Estimates from a network trained on simulations for materials that may not exist (not first-principles results):

Calculations on BL VPd$_2$Se$_2$ with ML-r2SCAN+rVV10 (remark: this method failed a lab check) yield an ideal work of separation of 0.436 J/m^2. With ML-r2SCAN+rVV10, we obtain for BL CrO$_2$F$_2$ (remark: this method failed a lab check) an ideal work of separation of 0.248 J/m^2. With ML-r2SCAN+rVV10, we obtain for BL HfS$_2$ (remark: this method failed a lab check) an ideal work of separation of 0.273 J/m^2. Calculations on BL TaPd$_2$Te$_3$ with ML-r2SCAN+rVV10 (remark: this method failed a lab check) yield an ideal work of separation of 0.367 J/m^2. Calculations on BL CuF(OH) with ML-r2SCAN+rVV10 (remark: this method failed a lab check) yield an ideal work of separation of 0.862 J/m^2. With ML-r2SCAN+rVV10, we obtain for BL NbOsS$_4$ (remark: this method failed a lab check) an ideal work of separation of 0.370 J/m^2. With ML-r2SCAN+rVV10, we obtain for BL VTe$_3$ (remark: this method failed a lab check) an ideal work of separation of 0.378 J/m^2. With ML-r2SCAN+rVV10, we obtain for BL ZnC$_4$H$_2$O$_4$(H$_2$O)$_2$ (remark: this method failed a lab check) an ideal work of separation of 0.621 J/m^2.